These calculated values have been blurred a little, so none is exact.

With exchange and correlation described by approximate DFT-r2SCAN, the metastable (+/0) defect level above the top of the valence band for a germanium-for-aluminum substitution (GeAl) in AlN is about 4.22 eV.
Estimated electron SBH shift for substitutional In on Si site 3 (1 Mo and 4 Si neighbors) in layer 2 of the a-Mo$_{0.33}$Si$_{0.67}$/Si interface (sample 1) (approximate HSE06 + spin-orbit coupling): about 0.04 eV.
Note on Tc/amorphous Al$_{2}$O$_{3}$ (remark: a learned potential made the glass): unrelaxed interfacial separation energy per unit area with approximate DFT-r2SCAN is 2.7 J/m2.
Approximate DFT-r2SCAN | zinc in nickel at 700 K | grain-boundary segregation free energy ΔG$_{seg}$ | 0.0 eV
We consider diffusion of the Mn$_{\mathrm{Mo}}$-V$_{\mathrm{Mo}}$ complex in Mo, for which the approximate DFT-r2SCAN dopant–vacancy binding energy (positive for a bound pair) is 0.2 eV.
Going by approximate DFT-r2SCAN, the change in the band discontinuities ΔE$_{v}$ and ΔE$_{c}$ (InAs minus GaSb) for Bi_Sb at the InAs/GaSb(001) interface (areal density 1.33 × 10¹⁴ cm⁻²) should be 0.0 eV.
For a fluorine-for-oxygen substitution adjacent to an oxygen-on-nitrogen antisite defect (FO–ON) in Si$_{2}$N$_{2}$O (No. 36), the lowest energy found at a separation of 3.89 Å relative to the nearest-neighbor pair (charge state +2) at the approximate DFT-r2SCAN level of theory is about 0.14 eV.
Approximate DFT-HSE06 | a sulfur-for-arsenic substitution adjacent to a selenium-for-arsenic substitution (SAs–SeAs) in GaAs (remark: the host may rearrange around S_As–Se_As(0)) | metastable (+/0) defect level above the top of the valence band | about 1.1 eV
Note that the approximate DFT-HSE06 donor ionization energy (+/0) for a nitrogen-for-oxygen substitution adjacent to an yttrium-for-germanium substitution (NO–YGe) in alpha-quartz GeO$_{2}$ (remark: N_O–Y_Ge can rearrange into a lower defect; the host may rearrange around N_O–Y_Ge(+1)) is 2.5 eV.
The vacancy formation energy E$_{f}$ for Mn migration by the vacancy mechanism in Ir (Fm-3m, fcc, on Ir's site, paired with a vacancy of Ir), according to approximate DFT-r2SCAN, is 1.67 eV.
